Surrogate-model predictions

Mo2GaC(0001) (P6_3/mmc)/BaPd(010) (Cmcm) by ML-estimated r2SCAN+rVV10 → interface separation energy 1.96 J/m2
NbGe2(10-11) (P6_222)/LaRu2(111) (Fd-3m) by ML-estimated r2SCAN+rVV10 → interface separation energy 3.1 J/m2
YPd3(100) (Pm-3m)/CaH2(001) (Pnma) by ML-estimated r2SCAN+rVV10 (remark: this method failed a lab check: work of separation) → interface separation energy 1.84 J/m2
Hf3Si2(100) (P4/mbm)/Pt2Si(101) (I4/mmm) by ML-estimated r2SCAN+rVV10 → interface separation energy 3.79 J/m2
PbZrO3(001) (Pbam)/CuCrO2(1-102) (R-3m) by ML-estimated r2SCAN+rVV10 → interface separation energy 1.8 J/m2
LiPd(10-10) (P-6m2)/AlInP2(001) (P-4m2) [zincblende (100)] by ML-estimated r2SCAN+rVV10 (remark: this method failed a lab check: work of separation) → interface separation energy 2.19 J/m2
Pm-3m HoRh(100) on R-3m GaGeTe(0001) by ML-estimated r2SCAN+rVV10 (remark: this method failed a lab check: work of separation) → interface separation energy 1.56 J/m2
Au(110) (Fm-3m)/CaAgAs(10-10) (P-62m) by ML-estimated r2SCAN+rVV10 (remark: this method failed a lab check: work of separation) → interface separation energy 2.01 J/m2